Estimated by a model fitted to DFT

crystal, space group, system, method, result
SiC, F-43m, "H_C + V_C complex, q = +1, 3C", ML-predicted r2SCAN, activation energy for migration 2.87 eV
Y3Al5O12, Ia-3d, "migration of interstitial selenium, garnet, charge 0", ML-estimated HSE06, migration enthalpy 0.8 eV
bulk hexagonal BN, -, "Bi(i), q = +3", surrogate r2SCAN, rate-limiting migration barrier 0.72 eV
monoclinic HfO2, -, interstitial Lu atom carrying total charge +3, ML-predicted HSE06, rate-limiting migration barrier 2.32 eV
Ga2O3, C2/m, "H(i) with charge -1, β-phase", ML-estimated r2SCAN, rate-limiting migration barrier 1.05 eV
GeO2, P42/mnm, "Pt migration by the interstitial mechanism, rutile, charge 0", ML-predicted HSE06, rate-limiting migration barrier 0.82 eV
zinc-blende BAs, -, "Ru interstitial, q = +1", ML-HSE06, diffusion barrier 1.92 eV
Al2O3, -, "vacancy-assisted Te on O sites (with V_O) carrying total charge 0, θ-phase", surrogate r2SCAN, kinetic barrier to long-range diffusion 4.09 eV
TiO2, I41/amd, "Se interstitial carrying total charge -2, anatase", surrogate r2SCAN, migration enthalpy 1.08 eV
La2O3, P-3m1, "migration of interstitial Ta, hexagonal, charge +4", ML-HSE06, rate-limiting migration barrier 1.89 eV
wurtzite ZnO, -, P on interstitial sites carrying total charge -1, surrogate r2SCAN, migration barrier 1.08 eV
ZnTe, -, "Ge on Zn moving with a neighbouring V_Zn carrying total charge 0, zinc-blende", estimated r2SCAN, migration barrier 1.69 eV